Estimates for ideal, clean interfaces

## cubic CoSi2 (111)/hexagonal Co (0001)
ML-r2SCAN+rVV10 results
separation work: 3.96 J/m^2